Rough figures, taken from calculations and perturbed at random

Q: What does approximate HSE06 give for Mo on In's site next to a vacancy of In in bixbyite In2O3 (space group Ia-3) (remark: the host may rearrange around Mo_In–v_In(+3))?
A: The transition level above valence band (+3/0) is 1.31 eV.

Q: What does approximate HSE06 give for the P-Si pair (P_{In}–Si_{In}) in zinc-blende InP (space group F-43m)?
A: The binding energy (positive if they attract) (P_In(+1) + Si_In(+1) → P_In–Si_In(+2)) is 0.51 eV.